None of the values below was calculated or measured; each is a machine-learned estimate of what the named method would yield. Some random noise has been added.

For substitutional In at the buried interface of Pt2Ge (Fe2P type)-covered Si(111) (remark: an idealized interface), we find the ML-r2SCAN interface segregation energy (lowest-energy interface site minus semiconductor bulk site) to be -1.35 eV.
Checked the ML-r2SCAN segregation energy for Nb at an interstitial site in the interfacial region of V3Ge/Si(111) (remark: an idealized interface) and got -3.6 eV.
For N substituting for Si at the interface of Si(001) with an overlayer of ZrCr2 (remark: an idealized interface), the interface segregation energy (referenced to the dopant inside the semiconductor, negative if the best interface site attracts it) expected from ML-r2SCAN is -3.61 eV.
Density functional theory with ML-r2SCAN puts the segregation energy per dopant atom for the Ca5Ge3/Si(110) heterointerface hosting an extra Ag atom between lattice sites (remark: an idealized interface) at -2.7 eV.
The ML-r2SCAN prediction for the segregation energy (minimum dopant energy over interface sites minus its energy within the semiconductor) of Co at an interstitial site at the interface that SiGe(001) forms with TaRu (relaxed from COD 1523017) (remark: an idealized interface) is -2.77 eV.
Going by ML-r2SCAN, the best-site segregation energy for an extra Li atom between lattice sites in the interfacial region of Mo3Ge/Si(110) (remark: an idealized interface) should be about -0.8 eV.
Turning to an extra N atom between lattice sites at the interface that SiGe(001) forms with TiSi (remark: an idealized interface), the ML-r2SCAN segregation energy per dopant atom amounts to -2.32 eV.
The segregation energy obtained with ML-r2SCAN for an extra Na atom between lattice sites at the plane of contact between NiP (relaxed from COD 1537574) and Si(110) (remark: an idealized interface) is about -2.1 eV.
In ML-r2SCAN, the best-site segregation energy (interface minus semiconductor interior) associated with interstitial Cr at the ZrGe2/Si(001) interface (remark: an idealized interface) is -1.4 eV.
Evaluating the segregation energy (energy change on moving the dopant from inside the semiconductor to its most stable interface site) for the LaZn/Si(001) interface with the Sn-on-Si substitution (remark: an idealized interface) with ML-r2SCAN gives about -1.0 eV.
In this work, the segregation energy (best interface site versus semiconductor bulk, negative values favour pile-up) for an interstitial Ni atom in the interfacial region of ErSi (CrB type)/Si(110) (remark: an idealized interface) at the ML-r2SCAN level is -1.2 eV.
In ML-r2SCAN, the bulk-to-interface segregation energy associated with a substitutional P atom at the interface of NiGa on Si(001) (remark: an idealized interface) is -1.2 eV.
ML-r2SCAN interface segregation energy for substitutional Be on the Si site at the buried interface of WNi4-covered Si(001) (remark: an idealized interface): -1.9 eV.
Here the segregation energy (best interface site versus semiconductor bulk, negative values favour pile-up) for an interface between Pb and Si(110) containing interstitial Ag (remark: an idealized interface) is given by ML-r2SCAN as -2.39 eV.
At the ML-r2SCAN level, the interfacial segregation energy (energy at the preferred interface site, taking the semiconductor interior as zero) for the YZn3/Si(110) interface with Be occupying one Si site (remark: an idealized interface) is -1.5 eV.
Method: ML-r2SCAN; property: energy of segregation (dopant at the optimal interface site minus dopant in the semiconductor); structure: S at an interstitial site at the interface of Tl on SiGe(110) (remark: an idealized interface); value: -3.1 eV.
The ML-r2SCAN value of the segregation energy per atom (most stable interface position minus a position inside the semiconductor) for a single Cl interstitial in the interfacial region of amorphous Nb0.9Ti0.1O2.45/SiGe(001) (remark: an idealized interface; a learned potential made the glass) is about -5.1 eV.
Result for one S atom in place of a host Si atom located at the Si(110)/NbGe2 boundary (remark: an idealized interface), ML-r2SCAN level, best-site segregation energy (interface minus semiconductor interior): -2.23 eV.
